# Predictions of a model fitted to DFT for materials that may not exist (not first-principles results)

tetragonal Hf(BH4)2F2 in I-4 by ML-r²SCAN+rVV10 => CBM effective mass 1.6 m_0
LiNb3O8 in P21/c by ML-r²SCAN, quasi-harmonic to first order => direction-averaged linear expansion coefficient αL(300 K) computed with the r2SCAN functional 10 ppm/°C
non-crystalline Te45Si11Se44 by an ML model of a learned potential => mass density ρm 4.6 g/cm^3
a-Nb61Ca26La9W4 by ML-r²SCAN (remark: a learned potential made the glass) => formation energy per atom (E_form) 0.3 eV per atom